Approximate values from a learned model (not first-principles results):

[ML-r²SCAN] Y₂CoIrAl [#44]: absorption cross section per unit volume of a small sphere in water from 400 to 700 nm = 16.0 μm²/μm³
[ML-r²SCAN] La₃MgAl₂ [#164]: absorption cross section per unit volume of a small sphere in water from 400 to 700 nm = 14.8 μm²/μm³
[ML-r²SCAN] Sc₂IrGa [#11]: absorption cross section per unit volume of a small sphere in water from 400 to 700 nm = 16.9 μm²/μm³
[ML-r²SCAN] CaLa₂Au [#63]: absorption cross section per unit volume of a small sphere in water from 400 to 700 nm = 27.8 μm²/μm³
[ML-r²SCAN] MgZr₃Al₃CuNi₄Rh₄ [#5]: absorption cross section per unit volume of a small sphere in water from 400 to 700 nm = 13.0 μm²/μm³
[ML-r²SCAN] LaSc₃Pt₂ [#26]: absorption cross section per unit volume of a small sphere in water from 400 to 700 nm = 19.9 μm²/μm³
[ML-r²SCAN] La₂Zn₅Ga₃ [#72]: absorption cross section per unit volume of a small sphere in water from 400 to 700 nm = 14.1 μm²/μm³
[ML-r²SCAN] Ca₈Y₆ZnCu₂ [#3]: absorption cross section per unit volume of a small sphere in water from 400 to 700 nm = 40.9 μm²/μm³
[ML-r²SCAN] C3Zn2Ga [P-3m1]: absorption cross section per unit volume of a small sphere in water from 400 to 700 nm = 15.7 μm²/μm³
[ML-r2SCAN+rVV10] Nb₂V₂SeS₇ [#123]: absorption cross section per unit volume of a small sphere in water from 400 to 700 nm = 12.0 μm²/μm³
[ML-r²SCAN] SrMgAs [#189]: absorption cross section per unit volume of a small sphere in water from 400 to 700 nm = 8.57 μm²/μm³
[ML-r²SCAN] Ni₅F [#65]: absorption cross section per unit volume of a small sphere in water from 400 to 700 nm = 17.1 μm²/μm³
[ML-r²SCAN] PdAsTe [#31]: absorption cross section per unit volume of a small sphere in water from 400 to 700 nm = 13.6 μm²/μm³
[ML-r²SCAN] Mg₂Ni₃Ga₂ [#166]: absorption cross section per unit volume of a small sphere in water from 400 to 700 nm = 23.8 μm²/μm³
[ML-r²SCAN] C15 CeNi₂: absorption cross section per unit volume of a small sphere in water from 400 to 700 nm = 9.8 μm²/μm³
[ML-r²SCAN] NbVPt₆ [#123]: absorption cross section per unit volume of a small sphere in water from 400 to 700 nm = 7.20 μm²/μm³
[ML-r²SCAN] BaPd2Zn2Sn2 [R-3m]: absorption cross section per unit volume of a small sphere in water from 400 to 700 nm = 22.3 μm²/μm³
[ML-r²SCAN] Mg2Ag5In3 [C2/m]: absorption cross section per unit volume of a small sphere in water from 400 to 700 nm = 10.2 μm²/μm³
[ML-r²SCAN] Ca₂Cu₆As₅ [#139]: absorption cross section per unit volume of a small sphere in water from 400 to 700 nm = 14.4 μm²/μm³
[ML-r²SCAN] NbAuZn₂ [#10]: absorption cross section per unit volume of a small sphere in water from 400 to 700 nm = 14.4 μm²/μm³
[ML-r²SCAN] MoCo₃B₂ [#191]: absorption cross section per unit volume of a small sphere in water from 400 to 700 nm = 12.4 μm²/μm³
[ML-r²SCAN] Ba₈Hf₃Mg₅Au [#13]: absorption cross section per unit volume of a small sphere in water from 400 to 700 nm = 27.5 μm²/μm³
[ML-r²SCAN] La₁₆Al₂AgPb₃ [#70]: absorption cross section per unit volume of a small sphere in water from 400 to 700 nm = 17.8 μm²/μm³
[ML-r²SCAN] La₈Co₃Cu₄Ir [#63]: absorption cross section per unit volume of a small sphere in water from 400 to 700 nm = 17.2 μm²/μm³